Estimates, from a fitted model

ML-estimated a lattice parameter [nm]
Ga2 La2 Na2 O7 (P321) | 0.69
Br3 Dy3 Mo1 O6 (P6₃/m) | 0.87
La₃Sb₀.₀₅Al₀.₉₅ (Pm3̄m) | 0.530
Cs3 Ge2 Nb3 O13 (P6̄2m) | 0.97
Br3 C8 N6 Rb1 (Pm3̄m) | 0.88
Ag1 Mg2 (I4/mcm) | 0.67
Cr1 Pd1 Sb1 (P6̄2m) | 0.65
V₁.₁₃Te₁.₆Se₀.₄ (P3̄m1) | 0.365
AgFe₀.₁Cr₀.₉O₂ (R3̄m) | 0.302
As1 Ba1 F6 (R3̄m) | 0.79
As2 Ir2 Sr1 (I4/mmm) | 0.405
Ca1 O3 Ta1 (Pm3̄m) | 0.401
P1 S2 Ti2 (R3̄m) | 0.340
Li₀.₉Nd₀.₁MgBi (F4̄3m) | 0.72
C2 F6 Mg1 Mo2 O6 (R3̄) | 0.522
potassium hexafluorochromate(IV) (K₂CrF₆) (Fm3̄m) | 0.72